Surrogate-model predictions

We ran estimated r2SCAN+rVV10 on I4/mmm Ba3In2O6(001) on Fd-3m ZnFe2O4(100) and found that its separation work is 1.57 J m⁻².
When I4/mcm Hf2Si(211) on R-3m RbLuSe2(0001) is calculated with estimated r2SCAN+rVV10 (remark: this method failed a lab check: work of separation), the separation work is 0.32 J m⁻².